Machine-learning estimates, not calculations

Within ML-estimated r2SCAN+rVV10, the Zn (0001)/YNi2 (111) interface is found to have an interface separation energy of 3.17 J/m^2.